crystal, symmetry, system, functional, result
praseodymium platinum boride PrPt4B, P6/mmm, (0001) facet, an ML model of the study of adsorption in HSE06 (starting from r²SCAN+rVV10's structures), adsorption energy of CO by HSE06 -1.92 eV
Ta-Rh-Cu compound TaRhCu, Imm2, (1 0 1) facet, ML-RPBE, adsorption energy of H by RPBE -0.52 eV
HfWB2, Amm2, (100) surface, an ML model of the study of adsorption in HSE06 (starting from r²SCAN's structures), adsorption energy of O by HSE06 -2.27 eV
Zr6Ga3GeMo2C4, P2/m, (10-2) surface, an ML model of the study of adsorption in HSE06 (starting from r²SCAN+rVV10's structures), adsorption energy of O by HSE06 -1.84 eV
yttrium cobalt silicide Y2CoSi2, C2/m, (2 0 -1) facet, an ML model of the study of adsorption in HSE06 (starting from r²SCAN's structures), adsorption energy of H by HSE06 -0.57 eV
Ta-Cu compound TaCu, Pm-3m, (2 1 0) facet, ML-RPBE, adsorption energy of N by RPBE -2.11 eV
Li2GeTe3(0 1 0), Imm2, -, ML-RPBE, adsorption energy of OH by RPBE 0.36 eV
hafnium cobalt silicide Hf2Co3Si5, C2/c, (1 1 -2) facet, ML-RPBE, adsorption energy of H by RPBE -0.50 eV
La5Si2Bi(1 1 0), I4/mcm, -, ML-RPBE, adsorption energy of C by RPBE 1.59 eV
thallium telluride Tl2Te3, Fddd, (0 0 1) facet, ML-RPBE, adsorption energy of H by RPBE 0.63 eV
MnIrSi, P63/mmc, (10-10) surface, ML-RPBE, adsorption energy of C by RPBE 2.41 eV
iron nickel copper hydride FeNi15Cu14H16, P1, (0 0 1) facet, ML-RPBE, adsorption energy of H by RPBE -0.06 eV
Sr-Zn compound Sr3Zn2, P4/mbm, (2 1 0) facet, ML-RPBE, adsorption energy of O by RPBE -2.38 eV
CrFe3, P63/mmc, (10-10) surface, ML-RPBE, adsorption energy of N by RPBE -1.22 eV
Ga5AlSb5As, Pmm2, (122) surface, ML-RPBE, adsorption energy of OH by RPBE -0.30 eV
Hf-Pd-Pt compound Hf2Pd4Pt9, I4/m, (3 1 0) facet, ML-r2SCAN, adsorption energy of H by r2SCAN -0.71 eV
Ti-Nb-Co compound Ti2NbCo3, Imma, (1 0 1) facet, ML-r2SCAN, adsorption energy of HCOO by r2SCAN -3.66 eV
vanadium manganese gallium nitride V7MnGa4N4, P63mc, (10-11) facet, ML-r2SCAN, adsorption energy of H by r2SCAN -0.74 eV
MgHfLu2O6(10-14), R-3, -, an ML model of the study of adsorption in HSE06+D4 (starting from r²SCAN's structures), adsorption energy of H by HSE06+D4 0.54 eV
Au5Bi6Sn4ReMg2(1 0 0), I-4m2, -, ML-RPBE, adsorption energy of H by RPBE 0.00 eV
calcium lanthanum iron oxide CaLaFeO4, I4mm, (1 1 0) facet, an ML model of the study of adsorption in HSE06+D4 (starting from r²SCAN's structures), adsorption energy of F by HSE06+D4 -0.47 eV
strontium silver gold antimonide Sr2Ag3AuSb4, P-4m2, (1 0 2) facet, an ML model of the study of adsorption in HSE06+D4 (starting from r²SCAN's structures), adsorption energy of H by HSE06+D4 -0.04 eV
NiGe6PtN2(2 1 0), Pm-3m, -, ML-RPBE, adsorption energy of H by RPBE -0.20 eV
FeCaBN(0 0 1), P4/nmm, -, ML-RPBE, adsorption energy of OH by RPBE -1.18 eV
titanium lead boride TiPbB, Cmmm, (2 2 1) facet, "ML-BEEF-vdW, on RPBE's structures", adsorption energy of S by BEEF-vdW -1.92 eV
Rb3CeSc2Se6, C2/m, (001) surface, an ML model of the study of adsorption in HSE06+D4 (starting from r²SCAN+rVV10's structures), adsorption energy of CO by HSE06+D4 -0.55 eV
Tb-Ga-Ni-Rh compound TbGa3NiRh, I4/mmm, (0 0 1) facet, an ML model of the study of adsorption in HSE06+D4 (starting from r²SCAN's structures), adsorption energy of OH by HSE06+D4 -1.57 eV
Mg2Cr3InNi6Ag8Pd4, P3m1, (11-22) surface, an ML model of the study of adsorption in HSE06 (starting from r²SCAN's structures), adsorption energy of H by HSE06 -0.62 eV
RbAuTe2, P4/mbm, (221) surface, ML-r2SCAN, adsorption energy of O by r2SCAN 1.66 eV
Pd5CuZn2, Pbam, (120) surface, ML-RPBE, adsorption energy of N by RPBE 1.06 eV
SrSb, P63/mmc, (10-10) surface, ML-RPBE, adsorption energy of O by RPBE -0.07 eV
LiOAg(1 1 0), F-43m, -, an ML model of the study of adsorption in HSE06 (starting from r²SCAN+rVV10's structures), adsorption energy of S by HSE06 -0.03 eV